Within ML-r2SCAN+rVV10, a neutral Se vacancy in Hg3TeSe2 [C2] (Se-rich) is found to have a formation enthalpy of 1.42 eV.
Within ML-r2SCAN+rVV10, amorphous aluminum germanium oxide (Ge/(Al+Ge) = 0.29) (remark: a learned potential made the glass) is found to have an elastic modulus of 135 GPa.
The neutral point defect V_{Cd} in CdSe16Sr14Zn [P-1] (in the cadmium-rich limit) was studied in ML-r2SCAN meta-GGA, where its formation enthalpy equals 3.01 eV.
Bi7InO72V24(2 1 0) [C2] (from the bulk band edges) was studied in ML-r2SCAN meta-GGA, where its valence band maximum below the vacuum level equals 8.08 eV.
Within ML-r2SCAN meta-GGA, the (10-1) surface of KTi2V3Se6 [P21/m] is found to have a work function Φ of 3.59 eV.
Within ML-r2SCAN+rVV10 with HSE06 band edges, orthorhombic BaZnOS(010)/TiO2(101) (P42/mnm) is found to have a valence-band edge of the film above that of the substrate of 0.81 eV.
Within ML-r2SCAN meta-GGA, PtCu8 [P-3] is found to have a ΔE_f of -0.05 eV per atom.
AuO4V [C2/c] was studied in ML-evGW0, where its predicted bandgap equals 3.68 eV.
Within ML-r2SCAN+D3, amorphous As71Se29 (remark: a learned potential made the glass) is found to have a formation energy of 0.06 eV per atom.
Within ML-r2SCAN+rVV10, In4N3Pd [I4/mmm] is found to have a compression modulus of 143 GPa.
Within ML-r2SCAN meta-GGA, NbZn3Co3CuW3 [C2/m] is found to have a ΔE_f of 0.03 eV per atom.
amorphous aluminum germanium yttrium boron oxide (Ge/(Al+Ge+Y+B) = 0.21, Y/(Al+Ge+Y+B) = 0.09, B/(Al+Ge+Y+B) = 0.09) was studied in ML-r2SCAN with HSE06's shift (remark: a learned potential made the glass; this method failed a lab check), where its predicted Tauc gap equals 5.13 eV.